Properties predicted by machine learning for known or invented materials (not calculations)

K4MoSe5 (space group P-1); ML-r²SCAN; energy of formation -1.03 eV/atom
SiC(100) [F-43m]/SrAgP(10-10) interface; ML-r2SCAN+rVV10 (remark: this method failed a lab check); work of separation 2.37 J/m²
Cr3Ni3Pd(100) slab (space group I4/mmm, tetragonal); ML-r²SCAN; surface energy 2.20 J/m2
Sc3CoC4/H-terminated diamond(001); ML-r2SCAN with HSE06 band edges (remark: this method failed a lab check); electron barrier 4.60 eV
Sb(01-12)/ML α-In2Se3 (octahedral In down); ML-r2SCAN+rVV10; unrelaxed work of separation 0.36 J/m²
W51Zn38Nb11 metallic glass (at.%); ML-r²SCAN (remark: a learned potential made the glass; the modulus is about 15% above a fully relaxed glass's); Young's modulus 158 GPa
BaO(100)/TiSb2(101) interface; ML-r2SCAN+rVV10 (remark: this method failed a lab check); work of separation 1.00 J/m²
amorphous SiO2/HfO2 with an oxide layer of 50% B and 50% Ra; ML-r²SCAN (remark: a learned potential made the glass; this method failed a lab check; the HfO2 is largely crystalline); threshold shift -0.931 V
Tl2Te2 (space group P1, triclinic), T/K = 300; ML-r2SCAN+rVV10; isotopically pure lattice thermal conductivity 0.35 W/(m K)
MgCd2Te3 (space group Cc, monoclinic); ML-r²SCAN; mean lattice thermal conductivity with one isotope of each element at 300 K by the Boltzmann equation in r2SCAN 3.9 W/(m K)
HfCoBC (space group P4/nmm), (001) surface; ML-r²SCAN; adsorption energy of F by r2SCAN -1.24 eV
Ta12Al5Sb5Rh18 (space group Cmmm, orthorhombic); ML-r²SCAN; plasma frequency 2.53 eV